Machine-learning estimates, not calculations

## rhombohedral LaAlO3 [R-3c], nearest-neighbor pair of a Mn interstitial and Cu replacing a La atom
surrogate HSE06 results
neutral-state association energy: 5.94 eV

## monoclinic HfO2 [P21/c], Mn on Hf's site next to Si on O's site
surrogate HSE06 results
energy gain upon Mn_Hf(-2) + Si_O(0) → Mn_Hf–Si_O(-2): 1.39 eV

## α-Al2O3, Be on Al's site next to Hf on Al's site
ML-predicted HSE06 results
remark: shallow levels aren't counted
+2/+1 thermodynamic level (from VBM): 0.47 eV

## ZnTe [F-43m], Y substituting for Zn as a nearest neighbour of Si on the Zn sublattice
ML-estimated HSE06 results
fixed-charge binding energy (q = +1): 0.39 eV

## α-quartz SiO2, diffusing B interstitials carrying total charge 0
ML-estimated r2SCAN results
energy barrier for diffusion (excluding formation): 2.07 eV

## SiGe, ordered as zinc blende (the real alloy is random), Al_Ge-S_Ge complex
ML-estimated HSE06 results
equilibrium binding energy at the conduction band's bottom: 0.29 eV

## β-Ga2O3 [C2/m], Si_Ga-Cl_i complex
estimated HSE06 results
remark: shallow levels aren't counted
+1/0 level, VBM-referenced: 3.14 eV

## 3C-SiC [F-43m], single Al atom replacing Si in the first coordination shell of the Se_C substitutional defect
ML-estimated HSE06 results
binding energy (positive if they attract) (Al_Si(-1) + Se_C(+2) → Al_Si–Se_C(+1)): 1.32 eV

## HfZrO4 [Pc], C on O's site next to Ca on Hf's site, an ordered alloy
ML-HSE06 results
binding energy with pair and constituents neutral: 5.07 eV

## hexagonal La2O3 [P-3m1], Ga replacing a La atom next to a H_i interstitial
surrogate HSE06 results
remark: shallow levels aren't counted
+1/-1 level relative to the VBM: 3.38 eV

## crystalline InGaZnO4, with Ga and Zn ordered in rows, Mg_Ga-Sn_In complex
ML-estimated HSE06 results
binding energy in the neutral charge state: 2.91 eV

## LiTaO3 [R3c], H atom at an interstitial site carrying total charge -1, rhombohedral
surrogate HSE06 results
migration enthalpy: 0.74 eV

## bixbyite In2O3 [Ia-3], one Y atom in place of a host In atom adjacent to a single O interstitial
ML-HSE06 results
energy lowering upon pairing, Y_In(0) + O_i(+2) → Y_In–O_i(+2): 0.44 eV

## Ge [Fd-3m], interstitial Br diffusion, diamond-cubic, charge -1
estimated HSE06 results
diffusion barrier: 1.25 eV

## anatase TiO2, indium replacing a titanium atom next to a lithium interstitial
ML-estimated HSE06 results
remark: shallow levels aren't counted
transition level above valence band (+2/+1): 0.64 eV

## rutile GeO2, As on Ge's site next to La on Ge's site
surrogate HSE06 results
remark: shallow levels aren't counted
position of the +1/0 level above the VBM: 0.61 eV

## InGaAs2, diffusing Cr interstitials in charge state +2, ordered zinc-blende
ML-estimated r2SCAN results
energy barrier for diffusion (excluding formation): 0.58 eV

## zinc-blende CdTe, Cu_i-Ni_i complex
ML-HSE06 results
remark: shallow levels aren't counted
transition level above valence band (+3/+2): 0.09 eV

## 2H-AlN, interstitial C atom immediately neighbouring As occupying one Al site
estimated HSE06 results
neutral complex dissociation energy: 2.78 eV

## bulk 2H-WS2, potassium substituting for tungsten paired with niobium at a tungsten site
ML-HSE06 results
remark: shallow levels aren't counted
location of ε(+1/0) above the valence band edge: 0.06 eV

## HfSiO4 [I41/amd], Cu_i interstitial paired with interstitial N
ML-predicted HSE06 results
remark: shallow levels aren't counted
charge transition level (+4/+3) below the conduction band minimum: 6.16 eV

## rutile SnO2, complex of substitutional Ca on the Sn sublattice and a Ga atom occupying a Sn site
ML-estimated HSE06 results
energy gain upon Ca_Sn(-1) + Ga_Sn(-1) → Ca_Sn–Ga_Sn(-2): 0.2 eV

## diamond (C), Sn atom occupying a C site beside substitutional Cl on the C sublattice
ML-estimated HSE06 results
binding energy when E_F lies at the conduction band's bottom: 2.97 eV

## 2H-WSe2 [P63/mmc], complex of a single C atom replacing Se and Ge occupying one W site at nearest-neighbour separation
surrogate HSE06 results
remark: shallow levels aren't counted
transition level for 0/-1 relative to the VBM: 0.26 eV